Estimated by a model fitted to DFT

trigonal SnS2(0001) deposited on tetragonal Ba2PbO4(001) by ML-predicted r²SCAN+rVV10 => W_sep 0.42 J m⁻²